Estimated by a model fitted to DFT

Calculations on Ca at an In site next to a H_i interstitial in crystalline InGaZnO4, with Ga and Zn ordered in rows with estimated HSE06 yield a fixed-charge binding energy for Ca_In(0) + H_i(+1) → Ca_In–H_i(+1) of 0.38 eV.
Calculations on a complex of Lu at a site normally held by Ge and the F_i defect at nearest-neighbour separation in diamond-cubic Ge with ML-HSE06 yield a binding energy (positive if they attract) (between neutral defects) of 1.3 eV.
Calculations on a nearest-neighbor pair of a nickel interstitial and silver substituting for silicon in silicon with estimated HSE06 (remark: shallow levels aren't counted) yield a ε(0/-1) above the valence band maximum of 0.69 eV.
Calculations on Ta on the Si site beside Al substituting for C in 4H-SiC (space group P63mc) with estimated HSE06 (remark: shallow levels aren't counted) yield a 0/-1 level, VBM-referenced of 2.99 eV.
With estimated HSE06, we obtain for an interstitial K atom next to Lu occupying one Al site in θ-Al2O3 an association energy for Lu_Al(0) + K_i(-1) → Lu_Al–K_i(-1) of 0.64 eV.
With ML-HSE06, we obtain for Be on Si's site next to Re on Si's site in hafnon, HfSiO4 (remark: shallow levels aren't counted) a ε(-2/-3) above the valence band maximum of 6.17 eV.
With ML-predicted HSE06, we obtain for the Ge-on-Cu substitution in the first coordination shell of Na occupying one Cu site in cuprite Cu2O (remark: shallow levels aren't counted) a transition level above valence band (+1/0) of 1.57 eV.
With ML-estimated HSE06, we obtain for a Fe_Hf substitution paired with O at a Hf site in monoclinic HfO2 a binding energy (attraction positive) for Fe_Hf(-2) + O_Hf(-3) → Fe_Hf–O_Hf(-5) of -0.46 eV.
Calculations on the nearest-neighbour pair of F substituting for N and W substituting for Ga in wurtzite GaN (space group P63mc) with ML-predicted HSE06 (remark: shallow levels aren't counted) yield a +4/+3 thermodynamic level (from VBM) of 0.88 eV.
Calculations on Nb on La's site next to interstitial La in hexagonal La2O3 with surrogate HSE06 (remark: shallow levels aren't counted) yield a ε(-2/-3) above the valence band maximum of 5.04 eV.
Calculations on vacancy-assisted Sr on Ga sites (with V_Ga) with charge -4 in GaP (zinc-blende) with estimated HSE06 yield a migration barrier of 2.45 eV.
Calculations on the Cu interstitial with Br on the N sublattice as its nearest neighbour in BN (space group F-43m) with ML-HSE06 yield a binding energy associated with Br_N(0) + Cu_i(-1) → Br_N–Cu_i(-1) of 1.26 eV.